* Ca2Pt3Se8 [C2/m]: ML-r²SCAN (remark: without LO-TO splitting) highest-frequency Γ mode without LO–TO splitting 246 cm⁻¹
* rhombohedral Ce2Ti3Cu5H12F18 [R-3]: ML-r²SCAN+U (remark: without LO-TO splitting) highest-frequency Γ mode without LO–TO splitting 2304 cm⁻¹
* tetragonal Hg2GeSiN4 [I-4]: ML-r²SCAN (remark: without LO-TO splitting) highest-frequency Γ mode without LO–TO splitting 875 cm⁻¹
* orthorhombic Al2GeO5 [Cmcm]: ML-r²SCAN (remark: without LO-TO splitting) highest-frequency Γ mode without LO–TO splitting 914 cm⁻¹
* triclinic Ag2Fe3(P2O7)2 [P-1]: ML-r²SCAN+U (remark: without LO-TO splitting) highest-frequency Γ mode without LO–TO splitting 1173 cm⁻¹
* Sr3P2S8 [P-3m1]: ML-r²SCAN (remark: without LO-TO splitting) highest-frequency Γ mode without LO–TO splitting 609 cm⁻¹
* orthorhombic SrBiO2Cl [Cmcm]: ML-r²SCAN (remark: without LO-TO splitting) highest-frequency Γ mode without LO–TO splitting 570 cm⁻¹
* orthorhombic Cd(OH)2·H2O [Pmc2_1]: ML-r²SCAN+rVV10 (remark: without LO-TO splitting) highest-frequency Γ mode without LO–TO splitting 3607 cm⁻¹
* TiGaMoAs7 [I4/mmm]: ML-r²SCAN (remark: without LO-TO splitting) highest-frequency Γ mode without LO–TO splitting 294 cm⁻¹
* Ra2H2S [Ibam]: ML-HSEsol (remark: without LO-TO splitting) highest-frequency Γ mode without LO–TO splitting 829 cm⁻¹
* monoclinic TiRuO4 [P2_1/c]: ML-r²SCAN (remark: without LO-TO splitting) highest-frequency Γ mode without LO–TO splitting 768 cm⁻¹
* rhombohedral CsAgF6 [R-3]: ML-r²SCAN (remark: without LO-TO splitting) highest-frequency Γ mode without LO–TO splitting 599 cm⁻¹
* triclinic Ca2Y2MgTi3O12 [P1]: ML-r²SCAN (remark: without LO-TO splitting) highest-frequency Γ mode without LO–TO splitting 793 cm⁻¹
* monoclinic MnSb4Se7 [C2/m]: ML-r²SCAN+rVV10 (remark: without LO-TO splitting) highest-frequency Γ mode without LO–TO splitting 223 cm⁻¹
* monoclinic CrBiO4F [C2/m]: ML-r²SCAN (remark: without LO-TO splitting) highest-frequency Γ mode without LO–TO splitting 988 cm⁻¹
* monoclinic RaSiP2 [C2/c]: ML-r²SCAN (remark: without LO-TO splitting) highest-frequency Γ mode without LO–TO splitting 509 cm⁻¹